ML-r²SCAN+rVV10 gives CsICl₆ in R3̄m an average electron effective mass of 1.2 m_e. ML-DFT-HSE06 predicts that B on Si's site in CaMnSiS4 in Cmcm (remark: further charges may be stable) has an acceptor ionization energy (0/−1) of 0.5 eV. ML-DFT-HSE06 gives a substitutional cobalt impurity at the mercury site in BeHg₂Te₃ in Cmc2₁ (remark: further charges may be stable) an acceptor ionization energy (0/−1) of 1.1 eV. ML-DFT-r2SCAN predicts that Al₂Zn₂O₅ in P6₃/mmc has an average electron effective mass of 0.4 m_e. ML-r²SCAN+rVV10 gives orthorhombic platinum silicide (011) on 6H silicon carbide (0001)B (remark: this method failed a lab check) a work of separation per unit area of 3.4 J/m^2. ML-DFT-r2SCAN predicts that In₉Rh₂Ba in P6/mmm has a plasma frequency of 3.1 eV. ML-r²SCAN+rVV10 predicts that trigonal Ti₃O(0001) on hafnium oxide (011) (Pbca), lattice match 2 (remark: this method failed a lab check) has a work of separation per unit area of 2.5 J/m^2. ML-DFT-r2SCAN gives the Hf₃GeO₈(010) surface in P1̄ (from the bulk band edges) an IP of 7.8 eV. ML-DFT-HSE06 gives Hg₂BiTe₄ in P3̄m1 an estimated VBM–CBM gap of 0.0 eV. ML-DFT-r2SCAN predicts that FeNi on amorphous HfO2 with 7 O/nm² between them (remark: a learned potential made the glass) has an unrelaxed W_sep of 2.8 J/m^2. ML-r²SCAN+rVV10 with HSE06 band edges gives body-centered cubic tungsten(110) on top of rhombohedral Al₆Ge₅(101̄1) (remark: this method failed a lab check) an electron barrier height of 0.6 eV. ML-DFT-r2SCAN predicts that amorphous SiO2/HfO2 with an oxide layer of Ta, at 10.9×10¹⁴ cations/cm² (remark: a learned potential made the glass; this method failed a lab check; the HfO2 is largely crystalline) has a ΔVt of -0.22 V. ML-DFT-HSE06 gives a substitutional zirconium impurity at the scandium site in ScLu₃O₆ in R3̄ (remark: further charges may be stable) a (+1/0) thermodynamic transition level above the valence band edge of 5.3 eV. ML-r²SCAN+D4 predicts that the Mg₈Te₃(011̄5) surface in R3̄m has an electron work function of 3.5 eV. ML-r²SCAN+rVV10 gives Ti₂AsTe₂ (2L) (remark: this method failed a lab check) a separation energy per unit area of 0.37 J/m^2. ML-r²SCAN+rVV10 predicts that P63/mmc Cr2AlC(0001) on Cmcm La3TaO7(001) (remark: this method failed a lab check) has a work of separation per unit area of 1.9 J/m^2.